Compound	Space group	Case	Theory	Remark	Transition level above valence band (+1/0) [eV]
Bi2PtZrO6	C2	O vacancy	ML-DD-RSH-CAM	further charges may be stable	1.72